Machine-learning estimates, not calculations

YSi2(103) [I4_1/amd]/ThNi2(10-10) [P6/mmm] stack
functional: surrogate r2SCAN+rVV10
interface separation energy: 4.09 J m-2